crystal, symmetry, theory, interband imaginary permittivity ε″ at 3 eV
Zn3TaTi2, P4/mmm, ML-DFT (r2SCAN), 14.7
ZrVPd2, I4/mmm, ML-DFT (r2SCAN), 15.4
ZnRh5Hf2, R3, ML-DFT (r2SCAN), 21.2
ScZr2Ga9, P4/mmm, ML-DFT (r2SCAN), 17.6
In2Ag2Ga, P4/nmm, ML-DFT (r2SCAN), 6.75
Zn6AuTi, P-1, ML-DFT (r2SCAN), 20.6
Pb4Al2Zr8YN4, Pm, ML-DFT (r2SCAN), 14.3
ScLaSb2, Pmmn, ML-r2SCAN+rVV10, 12.8